ML estimates for materials that may not exist (not simulated directly):

| formula | symmetry | method | formation energy from the elements [eV/atom] |
|---|---|---|---|
| ScWOs | Imma | ML-DFT (r2SCAN) | -0.3 |
| orthorhombic MgCd9In2O12 | Pmc2_1, no. 26 | ML-DFT (r2SCAN) | -1.4 |
| monoclinic P17H17Sb3O2Te | P2_1, no. 4 | ML-r2SCAN+rVV10 | -0.2 |
| tetragonal LiAg3Hg2Sn2Te8 | P-4, no. 81 | ML-r2SCAN+rVV10 | -0.2 |
| TaNbN3 | Pmmn | ML-DFT (r2SCAN) | -1.2 |
| tetragonal NpIr2Si2 | P4/nmm, no. 129 | ML-DFT (r2SCAN) | -1.0 |
| triclinic LiMn11Ge11O33(CO3) | P1, no. 1 | ML-hybrid DFT (HSE06) | -1.8 |
| trigonal NiPd6Pt2Se9 | P-3m1, no. 164 | ML-r2SCAN+rVV10 | -0.3 |
| Bi3Te2S2 | R-3m | ML-r2SCAN+rVV10 | -0.2 |
| monoclinic Hf8AlGe2 | C2/m, no. 12 | ML-DFT (r2SCAN) | -0.3 |
| orthorhombic BaMg3Cu | Pmn2_1, no. 31 | ML-r2SCAN+rVV10 | 0.0 |
| monoclinic Y3In2Te6 | C2/m, no. 12 | ML-r2SCAN+rVV10 | -1.2 |
| Mo2OSeS2 | P3m1 | ML-r2SCAN+rVV10 | -1.1 |
| Ni2ScO2(BO3) | Pbam | ML-r2SCAN+U | -2.4 |
| orthorhombic Zr4TiZn | Cmmm, no. 65 | ML-DFT (r2SCAN) | -0.1 |
| InMoTe2Cl | P-1 | ML-r2SCAN+rVV10 | -0.6 |